Rough figures, taken from calculations and perturbed at random

| compound | symmetry | system | functional | remark | result |
|---|---|---|---|---|---|
| rhombohedral LaAlO3 | R-3c | N at a site normally held by O paired with an interstitial H atom at nearest-neighbour distance | approximate HSE06 | - | +5/+4 level below the conduction band minimum 5.07 eV |
| θ-Al2O3 | - | Mg_Al substitutional defect next to a vacancy left by a missing O atom | approximate HSE06 | - | CBM-referenced depth of ε(+1/-1) 2.41 eV |
| bixbyite Sc2O3 | - | vacancy of O next to a vacancy of O | approximate HSE06 | at or just beyond a band edge in HSE06 | energy of the -1/-2 transition below the conduction band bottom -0.04 eV |
| monoclinic HfO2 | - | La at a site normally held by Hf in the first coordination shell of substitutional C on the O site | approximate HSE06 | - | charge transition level (-2/-3) below the conduction band minimum 2.46 eV |
| wurtzite GaN | - | F interstitial immediately neighbouring C occupying one Ga site | approximate HSE06 | C_Ga–F_i(+2) can rearrange into a lower defect; C_Ga–F_i can rearrange into a lower defect | transition level below conduction band (+2/+1) 2.97 eV |
| wurtzite AlN | - | Hf_Al substitution beside hafnium at an aluminum site | approximate HSE06 | - | energy of the 0/-1 transition below the conduction band bottom 0.68 eV |
| tetragonal SrTiO3 | I4/mcm | substitutional Fe on the Ti sublattice next to a vacant O site | approximate HSE06 | sensitive to the host's soft mode; the perfect host can distort, which the reference lacks | E_C − ε(+4/+3) 2.84 eV |
| β-Si3N4 | - | C on the Si sublattice in the first coordination shell of an interstitial O atom | approximate HSE06 | C_Si–O_i(+2) can rearrange into a lower defect; C_Si–O_i(0) can rearrange into a lower defect; C_Si–O_i can rearrange into a lower defect; the host may rearrange around C_Si–O_i(+2) | E_C − ε(+2/0) 5.82 eV |
| bulk hexagonal BN | - | Mg_B substitutional defect in the first coordination shell of O at a site normally held by N | approximate HSE06 | - | transition level below conduction band (+1/0) 4.82 eV |
| hexagonal La2O3 | - | N_O-N_O complex | approximate HSE06 | N_O–N_O(+4) may not be converged; a level of N_O–N_O may be missing | depth of the +4/+3 level below the CBM 3.46 eV |
| zinc-blende ZnS | - | vacant Zn site paired with the Cl_S substitutional defect at nearest-neighbour distance | approximate HSE06 | the host may rearrange around Cl_S–v_Zn(+1) | transition level below conduction band (+1/-1) 2.94 eV |
| 2H-WSe2 | - | P_Se-V_W complex | approximate HSE06 | P_Se–v_W(+1) can rearrange into a lower defect; P_Se–v_W(0) can rearrange into a lower defect; P_Se–v_W can rearrange into a lower defect | +1/0 level below the conduction band minimum 1.71 eV |